Surrogate-model predictions

[ML-estimated r2SCAN+rVV10] Fd-3m YRh2(100) grown on P21/m HfSe3(101) (remark: this method failed a lab check: work of separation): work of interfacial separation = 2.8 J m⁻²
[ML-estimated r2SCAN+rVV10] I4/mmm TiGa3(001) grown on P-3m1 Ta2C(0001): work of interfacial separation = 4.6 J m⁻²
[ML-estimated r2SCAN+rVV10] P-6m2 ZrTe(11-20) grown on Fm-3m CaS(100) (remark: this method failed a lab check: work of separation): work of interfacial separation = 0.6 J m⁻²
[ML-estimated r2SCAN+rVV10] I4/mmm Ba2HfS4(001) on Fm-3m CaF2(110): work of interfacial separation = 0.5 J m⁻²
[ML-estimated r2SCAN+rVV10] P6/mmm YGa2(0001) grown on Cmcm YGe(001): work of interfacial separation = 1.8 J m⁻²
[ML-estimated r2SCAN+rVV10] Cmce CoGe2(111) grown on Pm-3m ZrRu(111): work of interfacial separation = 3.9 J m⁻²
[ML-estimated r2SCAN+rVV10] Cmcm Pd3S(110) on Pbcn Rh2O3(100) (remark: this method failed a lab check: work of separation): work of interfacial separation = 1.9 J m⁻²
[ML-estimated r2SCAN+rVV10] P6422 TaSi2(10-10) on I4/mmm Mn2Au(001): work of interfacial separation = 3.5 J m⁻²
[ML-estimated r2SCAN+rVV10] P-6m2 ZrTe(11-20) grown on Pm-3m FeRh(100): work of interfacial separation = 2.2 J m⁻²
[ML-estimated r2SCAN+rVV10] R-3m Y2C(10-14) grown on I4/mmm Ba4As2O(001) (remark: this method failed a lab check: work of separation): work of interfacial separation = 0.8 J m⁻²
[ML-estimated r2SCAN+rVV10] P63/mmc Zr(0001) on Pm-3m TbHg(100): work of interfacial separation = 2.9 J m⁻²
[ML-estimated r2SCAN+rVV10] Cmc21 MoP2(111) grown on P4/mmm TiAl(110): work of interfacial separation = 3.2 J m⁻²